Estimated by a model fitted to DFT

Calculations on Zr on Hf's site next to interstitial Cr in HfO2 [Pca21] with ML-predicted HSE (remark: shallow levels aren't counted) yield a charge-state transition level (0/-1) referenced to the VBM of 4.95 eV. With estimated HSE, we obtain for a pair made of a Ta substitutional on Ga and an Al substitutional on Ga in β-Ga$_2$O$_3$ [C2/m, No. 12] (remark: shallow levels aren't counted) a charge-state transition level (+1/0) referenced to the VBM of 3.85 eV. Calculations on a pair made of a S substitutional on N and an As substitutional on N in wurtzite AlN with surrogate HSE (remark: shallow levels aren't counted) yield a charge-state transition level (+1/0) referenced to the VBM of 5.19 eV. With ML-predicted HSE, we obtain for a pair made of a H interstitial and a F interstitial in HfZrO$_4$ [Pc, No. 7] (an ordered alloy) (remark: shallow levels aren't counted) a charge-state transition level (0/-2) referenced to the VBM of 4.15 eV. With ML-estimated HSE, we obtain for a pair made of a Ni interstitial and a F substitutional on C in 4H-SiC (remark: shallow levels aren't counted) a charge-state transition level (+3/+2) referenced to the VBM of 0.73 eV. Calculations on a pair made of a Mn interstitial and a La substitutional on Zr in monoclinic ZrO$_2$ with ML-HSE (remark: shallow levels aren't counted) yield a charge-state transition level (0/-1) referenced to the VBM of 3.71 eV. With estimated HSE, we obtain for a pair made of a Ni substitutional on Al and a N substitutional on O in α-Al$_2$O$_3$ [R$\bar{3}$c, No. 167] (remark: shallow levels aren't counted) a charge-state transition level (+2/0) referenced to the VBM of 1.85 eV.